# Estimates from a network trained on simulations (not calculations)

At the ML-DFT (r2SCAN) level, In$_3$O$_6$Tb in C2/m (temperature: 300) shows a lattice contribution to the thermal conductivity at 300 K (directional average, single isotope per element, r2SCAN + BTE) of 9.8 W m⁻¹ K⁻¹.
According to ML-r²SCAN with hybrid band edges, amorphous B0.6Sm0.4O1.5 on 4H-SiC (remark: a learned potential made the glass; this method failed a lab check; 4f levels left out) has a conduction band lineup (B$_{0.6}$Sm$_{0.4}$O$_{1.5}$ measured from 4H-SiC) of 1.60 eV.